Estimates, from a fitted model

# ML-estimated Debye temperature [kelvin]; ML-estimated highest zone-centre phonon frequency [cm⁻¹]; ML-estimated bulk modulus K [gigapascals]; ML-estimated formation energy [eV atom⁻¹]; ML-estimated room-temperature thermal conductivity [W/mK]
Mn3Si2S6 | 287 581 43 -0.94 2.93
KYb3NbPd | 131 204 29 -0.24 5.0
Al2Co | 578 397 130 -0.40 32.0
Cu0.54Rb1.26S | 169 388 21 -1.05 0.99
TiCu2 | 372 275 130 -0.11 31.3
CaCuFeN2 | 407 694 100 -0.49 8.6
Cs3Cu8S6 | 212 296 40 -0.62 1.22
LaGaBi | 203 187 58 -0.81 3.55